# Neural-network predictions for possibly hypothetical materials (not calculations)

Sr2TiO4 in P21/c, No. 14, 300 K
functional: ML-DFT (r2SCAN)
CV: 2.16 MJ/(m³ K)

YMgB3O7 in Cmme, No. 67, 300 K
functional: ML-DFT (r2SCAN)
CV: 2.64 MJ/(m³ K)

ordered In0.125Al0.875Sb in F-43m, No. 216, 300 K
functional: ML-r²SCAN+rVV10
CV: 1.29 MJ/(m³ K)

BaSrNb2O7 in P41, No. 76, 300 K
functional: ML-DFT (r2SCAN)
CV: 2.37 MJ/(m³ K)

Li12Nb3VSe8S8 in R-3m, No. 166, 300 K
functional: ML-DFT (r2SCAN)
CV: 1.89 MJ/(m³ K)

AgInSiTe4 in I-4, at 300 K
functional: ML-r²SCAN+rVV10
CV: 1.23 MJ/(m³ K)

SrSi2B2O8 in Pnma, No. 62, 300 K
functional: ML-DFT (r2SCAN)
CV: 2.15 MJ/(m³ K)

Nd3NiInSe7 in P2/c, No. 13, 300 K
functional: ML-DFT (r2SCAN)
CV: 1.59 MJ/(m³ K)

Ba3Zr3Mn7Te2O21 in P1, No. 1, 300 K
functional: ML-r²SCAN+U
CV: 2.41 MJ/(m³ K)

RbSbO3 in R-3, at 300 K
functional: ML-DFT (r2SCAN)
CV: 1.94 MJ/(m³ K)

Y2ZnSe2S2 in P21, No. 4, 300 K
functional: ML-r²SCAN+rVV10
CV: 1.62 MJ/(m³ K)

KTlGa4Ag2Te8 in P-1, at 300 K
functional: ML-r²SCAN+rVV10
CV: 1.27 MJ/(m³ K)

CoSn2O6 in C2/m, No. 12, 300 K
functional: ML-r²SCAN+U+rVV10
CV: 2.71 MJ/(m³ K)

Zr2Pt2GaAg in I-42d, No. 122, 300 K
functional: ML-DFT (r2SCAN)
CV: 2.12 MJ/(m³ K)

Rb2CuXeF12 in Pm, No. 6, 300 K
functional: ML-DFT (r2SCAN)
CV: 2.21 MJ/(m³ K)

LuWO4Cl in P-1, at 300 K
functional: ML-DFT (r2SCAN)
CV: 1.94 MJ/(m³ K)

ordered MgSe0.2S0.8 in Pmna, No. 53, 300 K
functional: ML-r²SCAN+rVV10
CV: 2.05 MJ/(m³ K)

Sr5In2Se6 in R-3m, No. 166, 300 K
functional: ML-r²SCAN+rVV10
CV: 1.31 MJ/(m³ K)

MgInGaSe4 in I-4, at 300 K
functional: ML-DFT (r2SCAN)
CV: 1.44 MJ/(m³ K)

NaRa2PuO6 in Fm-3m, No. 225, 300 K
functional: ML-r²SCAN+U
CV: 2.19 MJ/(m³ K)

K2Cu3USe5 in Cmcm, at 300 K
functional: ML-DFT (r2SCAN)
CV: 1.66 MJ/(m³ K)

Zn4Zr3O10 in Pbca, at 300 K
functional: ML-DFT (r2SCAN)
CV: 2.84 MJ/(m³ K)

CuAg2Ge2Si3P6 in R3, No. 146, 300 K
functional: ML-r²SCAN+rVV10
CV: 1.92 MJ/(m³ K)

Bi2TiO5 in C2/c, at 300 K
functional: ML-DFT (r2SCAN)
CV: 2.12 MJ/(m³ K)

Ca2Bi2Se5 in P-3m1, No. 164, 300 K
functional: ML-r²SCAN+rVV10
CV: 1.43 MJ/(m³ K)

KMgBr3 in P63/mmc, at 300 K
functional: ML-r²SCAN+rVV10
CV: 1.36 MJ/(m³ K)

Li4Zn3(PO4)3Cl in P-43n, No. 218, 300 K
functional: ML-DFT (r2SCAN)
CV: 2.18 MJ/(m³ K)

Zn2Fe3BiO8 in R-3m, No. 166, 300 K
functional: ML-r²SCAN+U
CV: 2.84 MJ/(m³ K)

AgCSeS in Cc, No. 9, 300 K
functional: ML-DFT (r2SCAN)
CV: 1.57 MJ/(m³ K)

La3YSc4O12 in Pm, at 300 K
functional: ML-DFT (r2SCAN)
CV: 2.55 MJ/(m³ K)

NiScCrO4 in Imma, No. 74, 300 K
functional: ML-r²SCAN+U
CV: 2.88 MJ/(m³ K)

Na6UO6 in P2, No. 3, 300 K
functional: ML-DFT (r2SCAN)
CV: 2.52 MJ/(m³ K)